Surrogate-model predictions

compound  method  remark  work of separation [J/m2]
Ti<sub>2</sub>O(10-10) [P-3m1] deposited on HfSe<sub>2</sub>(0001) [P-3m1]  surrogate r2SCAN+rVV10  this method failed a lab check: work of separation  1.91